Estimated by a model fitted to DFT

a Mg(0001)/Ge2As2Te5(0001) junction was studied in estimated r2SCAN+rVV10 (remark: this method failed a lab check: work of separation), where its interface separation energy equals 0.8 J/m^2. Within estimated r2SCAN+rVV10, a hexagonal Co(10-10)/Y2BiO2(101) junction is found to have an interface separation energy of 1.7 J/m^2. a GdAlO3(001)/GaSb(110) junction was studied in estimated r2SCAN+rVV10, where its interface separation energy equals 0.7 J/m^2. the V-ended A15-type V3Si(001)–Re(0001) interface was studied in estimated r2SCAN+rVV10 (remark: this method has passed no lab check, and failed one on pairs that react), where its work of interfacial separation per unit area equals 4.9 J/m^2. Within estimated r2SCAN+rVV10, C2/m TaTe2(20-1) on I4/mcm W5Si3(100) is found to have an interface separation energy of 1.3 J/m^2. Within estimated r2SCAN+rVV10, Fm-3m PaN(111) on P63/mmc MoTe2(0001) (remark: this method failed a lab check: work of separation) is found to have an interface separation energy of 1.9 J/m^2. Within estimated r2SCAN+rVV10, Fm-3m MgS(100) on Fm-3m ZrO2(111) is found to have an interface separation energy of 0.6 J/m^2. Within estimated r2SCAN+rVV10, a VN(100)/CsS(101) junction (remark: this method failed a lab check: work of separation) is found to have an interface separation energy of 0.5 J/m^2.